Estimates for ideal, clean interfaces

Q: What does surrogate r2SCAN+rVV10 give for W(110) (Im$\bar{3}$m)/LiC(101) (Immm) (remark: this method failed a lab check: work of separation)?
A: The work of separation is 2.3 J/m².

Task: estimate the surrogate r2SCAN+rVV10 result for Im-3m V(100) on Pm-3n Mo3Si(100).
Answer: work of separation 5.17 J/m²

Q: What does surrogate r2SCAN+rVV10 give for the interface between Fe(110) and K-terminated KMgF$_3$(001) (cubic perovskite structure) (remark: this method failed a lab check: a work of adhesion's change between two substrates)?
A: The work of separation is 0.27 J/m².

Q: What does surrogate r2SCAN+rVV10 give for Hf$_2$Si(211) (I4/mcm)/InSe(0001) (P6$_3$/mmc) (remark: this method failed a lab check: work of separation)?
A: The work of separation is 1.39 J/m².

Q: What does surrogate r2SCAN+rVV10 give for HoNiSb(110) (F$\bar{4}$3m)/GdGaO$_3$(001) (Pnma)?
A: The work of separation is 1.6 J/m².

Q: What does surrogate r2SCAN+rVV10 give for Ta$_5$B$_6$(010) (Cmmm)/Zr$_5$Ge$_3$(10$\bar{1}$0) (P6$_3$/mcm)?
A: The work of separation is 4.46 J/m².

Task: estimate the surrogate r2SCAN+rVV10 result for Ag$_2$F(10$\bar{1}$0) (P$\bar{3}$m1)/SrGa$_4$O$_7$(100) (C2/c) (remark: this method failed a lab check: work of separation).
Answer: work of separation 1.41 J/m²

Q: What does surrogate r2SCAN+rVV10 give for CoSb$_3$(110) (Im$\bar{3}$)/ThNiSn(110) (F$\bar{4}$3m)?
A: The work of separation is 2.29 J/m².